Estimated by a model fitted to DFT

tetragonal GeO2, complex of a Cu_i interstitial and a Ni atom at an interstitial site | ML-estimated HSE06 | energy lowering upon pairing, Cu_i(0) + Ni_i(0) → Cu_i–Ni_i(0) 0.67 eV
zinc-blende GaP (F-43m), O substituting for P next to Sn in place of one Ga atom | estimated HSE06 | E_B (neutral) 2.1 eV